## hexagonal Rh2Zr (P63/mmc, #194)
ML-r2SCAN meta-GGA results
bulk modulus B0: 209 GPa

## tetragonal In4Rh(001) slab (P4/nbm, #125)
ML-r2SCAN+rVV10 results
vacuum work function: 4.1 eV

## Rh(001) on top of Al2O3(100) (β-gallia type)
ML-r2SCAN+rVV10 results
remark: this method failed a lab check
work of separation W_sep: 0.9 J m-2

## cubic Ta2Ga2Cu3SrO12 (Pn-3, #201)
ML-r2SCAN meta-GGA results
remark: without LO-TO splitting
highest optical phonon frequency at Γ: 793 cm^-1

## SiGe (Ge content 90.625%)/SiGe (Ge content 53.125%) heterojunction, coherently strained to (001)-oriented Si
ML-HSE06+SOC results
remark: this method failed a lab check
valence band step from Si0.46875Ge0.53125 to Si0.09375Ge0.90625: 0.4 eV

## orthorhombic CoCrP2 (Pmc21, #26)
ML-r2SCAN meta-GGA results
G-modulus: 122 GPa

## RbErO2(0001)/CaO(100) heterojunction, fit 2
ML-r2SCAN+rVV10 with HSE06 band edges results
remark: 4f levels left out
valence band step from CaO to RbErO2: 3.2 eV

## Ta2N(0001)/Ir3Ge7(110) junction
ML-r2SCAN+rVV10 results
remark: this method failed a lab check
work of separation W_sep: 4.1 J m-2

## orthorhombic GaSbS4(100) slab (Cmmm, #65), from the bulk band edges
ML-HSE06 hybrid DFT results
ionization energy: 6.8 eV

## Fm-3m NaF(100) on P21/c Ba2TiO4(001)
ML-r2SCAN+rVV10 with HSE06 band edges results
valence band step from Ba2TiO4 to NaF: -2.8 eV

## amorphous Ta26Sb5Se24Te45
ML-r2SCAN+rVV10 results
remark: a learned potential made the glass
Young modulus: 30 GPa

## Ti6Ta5Re3N16 (Amm2), (010) surface
ML-DFT (PBEsol) results
surface formation energy: 2.5 J m-2